Learned estimates of DFT results for possibly hypothetical materials (not calculations)

When CuIrSb4 (P4/mmm, #123) is calculated with ML-DFT (r2SCAN), the reflectance (650 nm) is 59.2 %.
When KMg2PTe (C2/m) is calculated with ML-DFT (r2SCAN), the birefringence is 0.118.